Learned estimates of DFT results for materials that may not exist (not first-principles results).

1. PbFCl-type CaHBr(001) on a cubic BaO(100) substrate: ML-r2SCAN+rVV10 with HSE06 band edges valence band step from BaO to CaHBr -3.13 eV
2. tetragonal AlGaAs2(100) [zincblende (110)] on a tetragonal Bi2O2Se(112) substrate: ML-r2SCAN+rVV10 with HSE06 band edges valence band step from Bi2O2Se to AlGaAs2 0.93 eV